Surrogate-model predictions

compound; case; theory; fixed-charge binding energy for Ba_Hf(0) + N_i(+3) → Ba_Hf–N_i(+3) [eV]
monoclinic HfO2; complex of a Ba_Hf substitution and an extra, interstitial N atom; ML-predicted HSE06; 1.14